formula, symmetry, system, theory, remark, result
"InₓGa₁₋ₓAs (x = 0.5625)/GaAs₁₋ₓSbₓ (x = 0.6875) heterojunction, coherently strained to (001)-oriented GaSb", -, -, ML-HSE06 + SOC, this method failed a lab check, conduction-band offset (GaAs₀.₃₁₂₅Sb₀.₆₈₇₅ minus In₀.₅₆₂₅Ga₀.₄₃₇₅As) 0.5 eV
GaP (110)/Sr₄P₂O (001), -, -, ML-r²SCAN+rVV10 with HSE06 band edges, -, valence-band offset (GaP minus Sr₄P₂O) -0.2 eV
hexagonal Sr₂TeO₄, "P6̄2m, hexagonal", -, ML-r²SCAN, -, formation energy from the elements -2.3 eV per atom
monoclinic KPO₃, "P2₁/c, monoclinic", H_{O}, ML-r²SCAN with HSE06 band edges, further charges may be stable, (0/-) acceptor level above the valence band 4.3 eV
MoB on AlN(0001), -, -, ML-r²SCAN with HSE06 band edges, this method failed a lab check, electron barrier height 2.8 eV
Ga (010)/MoSi₂N₄ monolayer, -, -, ML-r²SCAN+rVV10, -, unrelaxed W_sep 0.3 J/m2
monoclinic Ni₂MnPaO₆, "C2/m, monoclinic", -, ML-r²SCAN, -, K0 163 GPa
triclinic Gd₄Y₂Se₃S₁₂, "P1̄, triclinic", "V_{Se}⁰, μ_Se at the Se-rich limit", ML-r²SCAN+rVV10, -, ΔEf 0.8 eV
trigonal AgMnTiF₆, "P321, trigonal", -, ML-r²SCAN+U, -, rigidity modulus 13 GPa
rhombohedral PdLa(0001) surface, "R3̄m, rhombohedral", -, ML-RPBE, -, oxygen adsorption energy calculated with the RPBE functional -2.4 eV
V2O5, C2/c, "(20-1) surface, from the bulk band edges", ML-HSE, -, ionisation energy 9.0 eV
"amorphous Ge–As–Te–Se (8 at.% Ge, 14 at.% As, 62 at.% Te and 16 at.% Se)", -, -, an ML model of a learned potential, -, ρ 5.2 g/cm3
a-ZrO₂ covered by crystalline CrTa, -, -, ML-r²SCAN, a learned potential made the glass, rigid work of separation 3.7 J/m2
amorphous Ca74Ga26 oxide, -, -, ML-r²SCAN+rVV10, a learned potential made the glass, ρ 3.5 g/cm3
Be2ZnP2, Ibca, -, ML-HSE, -, estimated electronic band gap 1.2 eV
"amorphous Ga–Ge–Si–Te–Se (13 at.% Ga, 30 at.% Ge, 16 at.% Si, 27 at.% Te and 14 at.% Se)", -, -, an ML model of a learned potential, -, ρ 4.7 g/cm3